monoclinic Zr2TeO6 [C2/m], Ga_Zr center, in the growth limit that most favours this defect
functional: ML-r2SCAN+rVV10 with HSE06 band edges
remark: further charges may be stable
midgap formation energy: 0.29 eV

cubic LaAl [Pm-3m], (221) surface
functional: ML-r2SCAN+rVV10
surface energy γ: 1.18 J/m²

Sc2W7N10 [I4/mmm]
functional: ML-r²SCAN
K_0: 315 GPa

orthorhombic Sr3BaGe2 [Ibam], (010) surface, from the bulk band edges
functional: ML-HSE06
IP: 2.30 eV